Surrogate-model predictions

compound; method; remark; interface separation energy [J m-2]
ScSb (100) [Fm3̄m]/Ag (111) [Fm3̄m] interface; estimated r2SCAN+rVV10; -; 1.4
Nd (0001) [P6₃/mmc]/Ga₂Se₃ (010) [Cc] interface; estimated r2SCAN+rVV10; this method failed a lab check: work of separation; 2